Estimates from a network trained on simulations for possibly hypothetical materials (not calculations)

Within ML-r2SCAN with HSE06 band edges, RhGa on c-BN(110) (remark: this method failed a lab check) is found to have an electron barrier height of 2.7 eV.
Within ML-r2SCAN with HSE06 band edges, a HfGa₃/BP(001) Schottky contact (remark: this method failed a lab check) is found to have an electron barrier height of 1.0 eV.
a ScPd/ZnO(000-1) Schottky contact was studied in ML-r2SCAN with HSE06 band edges (remark: this method failed a lab check), where its electron barrier height equals 0.0 eV.
ScNiGa2 on AlN(000-1) was studied in ML-r2SCAN with HSE06 band edges (remark: this method failed a lab check), where its electron barrier height equals 2.0 eV.
an Er₂Pt/GaN(0001) Schottky contact was studied in ML-r2SCAN with HSE06 band edges (remark: this method failed a lab check; 4f levels left out), where its electron barrier height equals 0.9 eV.
Mo3Ga on diamond(110) was studied in ML-r2SCAN with HSE06 band edges (remark: this method failed a lab check), where its electron barrier height equals 4.3 eV.
Within ML-r2SCAN with HSE06 band edges, a Sc₂Pt/Si(100) Schottky contact, with segregated Te (remark: this method failed a lab check) is found to have an electron barrier height of 0.2 eV.
a Ca₅Au₂/AlGaN₂(0001) Schottky contact was studied in ML-r2SCAN with HSE06 band edges (remark: this method failed a lab check), where its electron barrier height equals 1.2 eV.